{"compound": "ZrCoAs", "space_group": "Pnma", "method": "ML-r²SCAN", "plasma frequency ωp [eV]": 0.96}
{"compound": "ZrTa2Si", "space_group": "P63/mmc, hexagonal", "method": "ML-r²SCAN", "plasma frequency ωp [eV]": 3.51}
{"compound": "Ni2Ta9S6", "space_group": "P-62m", "method": "ML-r²SCAN", "plasma frequency ωp [eV]": 1.53}
{"compound": "Sr2Y2HfMg2Ir2C", "space_group": "Fmmm, orthorhombic", "method": "ML-r²SCAN", "plasma frequency ωp [eV]": 2.80}
{"compound": "Cu3Ni3Bi4", "space_group": "P-3, trigonal", "method": "ML-r²SCAN", "plasma frequency ωp [eV]": 3.90}
{"compound": "Co2MnSi", "space_group": "P4/mmm", "method": "ML-r²SCAN", "plasma frequency ωp [eV]": 3.97}
{"compound": "Hf2ScAg3", "space_group": "P4mm", "method": "ML-r²SCAN", "plasma frequency ωp [eV]": 3.24}
{"compound": "Sr3Mg3Pd2Pt", "space_group": "P-62m", "method": "ML-r²SCAN", "plasma frequency ωp [eV]": 3.61}
{"compound": "Lu4Ta3In2Bi2Ir5", "space_group": "P-4m2, tetragonal", "method": "ML-r²SCAN+rVV10", "plasma frequency ωp [eV]": 2.02}
{"compound": "Y4Ga2CuGe2C", "space_group": "P4/mmm", "method": "ML-r²SCAN", "plasma frequency ωp [eV]": 3.11}
{"compound": "YNi6Si6", "space_group": "P-4b2, tetragonal", "method": "ML-r²SCAN", "plasma frequency ωp [eV]": 3.20}
{"compound": "Pa4SnTe2S6", "space_group": "Fddd, orthorhombic", "method": "ML-r²SCAN+rVV10, from the Fermi surface", "⟨ωp⟩ [eV]": 0.95}